Surrogate-model predictions

ML-estimated r²SCAN+rVV10 run on SrMg2Sb2(0001) covered by ZrIr3(100) (remark: this method failed a lab check: work of separation) finished: interfacial work of separation = 2.91 J m-2
ML-estimated r²SCAN+rVV10 run on CaS(100) covered by Ti5Si3(10-10) (remark: this method failed a lab check: work of separation) finished: interfacial work of separation = 1.53 J m-2
ML-estimated r²SCAN+rVV10 run on FeNi3(111) covered by TaS2(0001) finished: interfacial work of separation = 2.01 J m-2
ML-estimated r²SCAN+rVV10 run on TiIr3(100) covered by CoSi(100) finished: interfacial work of separation = 4.56 J m-2
ML-estimated r²SCAN+rVV10 run on Si-terminated Ti3SiC2(0001) covered by Bi(0001) (remark: this method has passed no lab check, and failed one on pairs that react) finished: interfacial work of separation = 0.7 J m-2
ML-estimated r²SCAN+rVV10 run on Pnma SrRuO3(010) on Pnma ZrPtGe(100) finished: interfacial work of separation = 5.46 J m-2
ML-estimated r²SCAN+rVV10 run on Si(100) covered by CoPt(100) (remark: this method failed a lab check: work of separation) finished: interfacial work of separation = 3.96 J m-2
ML-estimated r²SCAN+rVV10 run on I4/m Nb5Te4(100) on Pm-3m Sr3SnO(100) finished: interfacial work of separation = 0.68 J m-2
ML-estimated r²SCAN+rVV10 run on CaF2(110) covered by Mg(10-10) (remark: this method failed a lab check: work of separation) finished: interfacial work of separation = 0.62 J m-2
ML-estimated r²SCAN+rVV10 run on CaS(100) covered by PdCoO2(0001) (remark: this method failed a lab check: work of separation) finished: interfacial work of separation = 1.99 J m-2
ML-estimated r²SCAN+rVV10 run on Li2O(111) covered by MgSe(100) finished: interfacial work of separation = 0.46 J m-2
ML-estimated r²SCAN+rVV10 run on NdOBr(001) covered by Ta2C(0001) (remark: this method failed a lab check: work of separation) finished: interfacial work of separation = 0.66 J m-2
ML-estimated r²SCAN+rVV10 run on Nb3Si2(110) covered by NbAs(101) finished: interfacial work of separation = 3.63 J m-2
ML-estimated r²SCAN+rVV10 run on Zr(10-11) covered by HfGe2(001) finished: interfacial work of separation = 3.8 J m-2
ML-estimated r²SCAN+rVV10 run on LaN(100) covered by tetragonal HfO2(100) finished: interfacial work of separation = 1.1 J m-2
ML-estimated r²SCAN+rVV10 run on SiSe2(010) covered by Fe(100) (remark: this method failed a lab check: work of separation) finished: interfacial work of separation = 1.88 J m-2
ML-estimated r²SCAN+rVV10 run on SrPd2(111) covered by TiIr3(110) finished: interfacial work of separation = 2.68 J m-2
ML-estimated r²SCAN+rVV10 run on CuInSe2(101) covered by MnO2(110) finished: interfacial work of separation = 1.17 J m-2
ML-estimated r²SCAN+rVV10 run on TiO2(112) (I4_1/amd) covered by SrZnF4(001) finished: interfacial work of separation = 1.48 J m-2
ML-estimated r²SCAN+rVV10 run on HgCdTe2(100) [zincblende (110)] covered by LaPt2(111) (remark: this method failed a lab check: work of separation) finished: interfacial work of separation = 1.76 J m-2
ML-estimated r²SCAN+rVV10 run on MgTa2O6(100) covered by Ti5Si4(001) (remark: this method failed a lab check: work of separation) finished: interfacial work of separation = 1.94 J m-2
ML-estimated r²SCAN+rVV10 run on ZrGe(001) covered by PtIn2(111) finished: interfacial work of separation = 1.69 J m-2
ML-estimated r²SCAN+rVV10 run on Nb5Ge3(101) covered by Pd3Sn(111) finished: interfacial work of separation = 3.15 J m-2
ML-estimated r²SCAN+rVV10 run on ScB2(11-20) covered by Au(110) finished: interfacial work of separation = 3.07 J m-2
ML-estimated r²SCAN+rVV10 run on Ag2ZnSnS4(001) covered by Pb2OClF(010) finished: interfacial work of separation = 0.36 J m-2
ML-estimated r²SCAN+rVV10 run on Fm-3m PbS(100) on F-43m YPtSb(100) finished: interfacial work of separation = 0.96 J m-2
ML-estimated r²SCAN+rVV10 run on hexagonal CdSe(11-20) covered by Gd2BiO2(101) (remark: this method failed a lab check: work of separation) finished: interfacial work of separation = 0.53 J m-2
ML-estimated r²SCAN+rVV10 run on NaYS2(0001) covered by Fe3Al2Si4(001) (remark: this method failed a lab check: work of separation) finished: interfacial work of separation = 0.4 J m-2
ML-estimated r²SCAN+rVV10 run on CaS(100) covered by V2Se9(110) finished: interfacial work of separation = 0.3 J m-2
ML-estimated r²SCAN+rVV10 run on BaZnOS(110) covered by HfGeO4(112) finished: interfacial work of separation = 1.85 J m-2
ML-estimated r²SCAN+rVV10 run on InN(11-20) covered by Ni5Ge3(110) (remark: this method failed a lab check: work of separation) finished: interfacial work of separation = 2.42 J m-2
ML-estimated r²SCAN+rVV10 run on hexagonal NbN(10-12) covered by TiO(20-1) finished: interfacial work of separation = 3.76 J m-2